Machine-learning estimates, not calculations

| Crystal | Method | Remark | Work of separation [J/m²] |
|---|---|---|---|
| hexagonal Tm(101̄0)/tetragonal Nb₃Si₂(100) interface | estimated r²SCAN+rVV10 | - | 3.26 |
| tetragonal YSi₂(101)/hexagonal Sm(0001) interface | estimated r²SCAN+rVV10 | - | 2.48 |
| Au(001) deposited on MnP-type PtSi(011) | estimated r²SCAN+rVV10 | this method has passed no lab check, and failed one on pairs that react | 2.45 |
| cubic InSb(110)/monoclinic LuNbO₄(110) interface | estimated r²SCAN+rVV10 | - | 0.44 |
| tetragonal Zr₃Te(110)/rhombohedral LiPb(112̄0) interface | estimated r²SCAN+rVV10 | - | 2.23 |
| Fd-3m LuIr2(111) on Fd-3m YNi2(111) | estimated r²SCAN+rVV10 | - | 5.09 |
| tetragonal Ag₂BaGeS₄(001)/trigonal CaIr₂P₂(101̄0) interface | estimated r²SCAN+rVV10 | - | 1.11 |
| orthorhombic BaI₂(001)/post-perovskite CaPtO₃(001) interface | estimated r²SCAN+rVV10 | - | 0.79 |
| Fd-3m Bi2Ru2O7(111) on I4/mmm NbPd3(101) | estimated r²SCAN+rVV10 | - | 4.24 |
| delafossite PtCoO₂(011̄2)/TaN(101̄0) (P6̄m2) interface | estimated r²SCAN+rVV10 | - | 2.4 |
| zircon-type GdVO₄(100)/orthorhombic ScAlN₂(010) [wurtzite (10-10)] interface | estimated r²SCAN+rVV10 | - | 1.63 |
| trigonal GeO₂(101̄1)/rhombohedral IrF₃(101̄4) interface | estimated r²SCAN+rVV10 | - | 2.24 |